Surrogate-model predictions

Q: What does ML-predicted HSE06 give for the K_Si-C_i pair in SiGe, ordered as zinc blende (the real alloy is random)?
A: The binding energy (positive if they attract) (K_Si(-2) + C_i(0) → K_Si–C_i(-2)) is 1.09 eV.

Q: What does surrogate HSE06 give for a V_Ti vacancy paired with a potassium atom at an interstitial site in anatase TiO2 (I41/amd)?
A: The stabilization energy of the pair in v_Ti(0) + K_i(+1) → v_Ti–K_i(+1) is 0.78 eV.

Q: What does ML-estimated HSE06 give for S on O's site next to interstitial H in α-Al2O3 (R-3c)?
A: The binding energy (positive if they attract) (S_O(+2) + H_i(+1) → S_O–H_i(+3)) is -0.28 eV.

Q: What does ML-estimated HSE06 give for the La_W-Mg_W pair in bulk 2H-WSe2?
A: The binding energy for E_F pinned at mid-gap is 0.8 eV.

Task: estimate the ML-HSE06 result for the Li_Ga substitutional defect with Cr at an interstitial site as its nearest neighbour in zinc-blende GaAs.
Answer: binding energy (positive if they attract) (Li_Ga(-1) + Cr_i(+2) → Li_Ga–Cr_i(+1)) 1.43 eV

Q: What does estimated HSE06 give for yttrium substituting for hafnium beside lutetium at a hafnium site in polar orthorhombic HfO2?
A: The binding energy (positive if they attract) (Lu_Hf(0) + Y_Hf(+1) → Lu_Hf–Y_Hf(+1)) is 0.75 eV.

Task: estimate the ML-HSE06 result for the first-neighbour pair formed by the Cl_i defect and W substituting for B in cubic BN.
Answer: binding energy for E_F pinned at the conduction band's bottom 1.53 eV

Task: estimate the surrogate HSE06 result for Mg occupying one Zn site next to the N_O substitutional defect in wurtzite ZnO.
Answer: binding energy associated with Mg_Zn(0) + N_O(0) → Mg_Zn–N_O(0) 0.01 eV

Task: estimate the estimated HSE06 result for the Fe_Si-Li_i pair in α-quartz SiO2.
Answer: association energy for Fe_Si(-1) + Li_i(+1) → Fe_Si–Li_i(0) 1.31 eV

Q: What does ML-predicted HSE06 give for the Ag_Si-F_i complex in diamond cubic Si (Fd-3m)?
A: The binding energy (positive if they attract) (Ag_Si(-1) + F_i(+1) → Ag_Si–F_i(0)) is 1.11 eV.

Task: estimate the ML-predicted HSE06 result for a complex of a vacancy on the N site and interstitial F in wurtzite GaN.
Answer: binding energy associated with v_N(+1) + F_i(+1) → v_N–F_i(+2) 2.65 eV

Q: What does estimated HSE06 give for the La_Hf-Co_i pair in hafnon, HfSiO4?
A: The neutral-state association energy is 5.7 eV.